Output of a DFT surrogate (not first-principles results):

Task: estimate the ML-r²SCAN+rVV10 result for amorphous C-N-Sr (23 at.% N and 19 at.% Sr, balance C, ρ = 3.194 g/cm³) (remark: a learned potential made the glass).
Answer: formation energy -0.12 eV atom⁻¹

Task: estimate the ML-r²SCAN result for amorphous W-La-Al-Ta (24 at.% La, 14 at.% Al and 13 at.% Ta, balance W) (remark: a learned potential made the glass).
Answer: formation energy 0.28 eV atom⁻¹